Estimates from a network trained on simulations for materials that may not exist:

compound  functional  remark  work per unit area to separate the interface into two free surfaces [J m⁻²]
P63mc BeO(0001)B on Pnma SrH2(001)  ML-r²SCAN+rVV10  this method failed a lab check  1.64
LiNbO2(0001)/Hf2Si(101) interface  ML-r²SCAN+rVV10  this method failed a lab check  1.61
CaCN2(11-20)/Si(100) interface  ML-r²SCAN+rVV10  this method failed a lab check  1.07
C2/c LaNbO4(110) on F-43m GaN(111)A  ML-r²SCAN+rVV10  this method failed a lab check  2.07
Fm-3m PbTe(100) on Fm-3m NaCl(100)  ML-r²SCAN+rVV10  this method failed a lab check  0.30
NiAl(110)/Ti2AlC(0001) interface, lattice match 2  ML-r²SCAN+rVV10  this method failed a lab check  4.20
Ag(111)/ZrSi2(010) interface, lattice match 3  ML-r²SCAN+rVV10  this method failed a lab check  2.39
P4/mbm YB4(110) on P63/mmc WSe2(0001)  ML-r²SCAN+rVV10  this method failed a lab check  0.90